These calculated values have been blurred a little, so none is exact

| Formula | Symmetry | System | Method | Remark | Result |
|---|---|---|---|---|---|
| monoclinic HfO2 | - | C_O-Ta_Hf pair | approximate HSE06 | - | binding energy associated with C_O(-2) + Ta_Hf(0) → C_O–Ta_Hf(-2) 0.29 eV |
| 4H-SiC | - | complex of a germanium atom occupying a silicon site and phosphorus in place of one silicon atom | approximate HSE06 | - | E_B (neutral) 0.11 eV |
| GaN | P63mc | Sb migration by the interstitial mechanism, wurtzite, charge +3 | approximate HSE06 | In r2SCAN another form that isn't compact lies up to 0.1 eV below the one that the barrier counts from | rate-limiting migration barrier (within the (0 0 1) plane) 1.7 eV |